Crystal, Method, Energy per unit interface area [J/m2]
V3Ge on top of zinc sulfide (001), ML-r²SCAN, 0.7
hafnium digermanide on top of zinc selenide (001), ML-r²SCAN, -0.1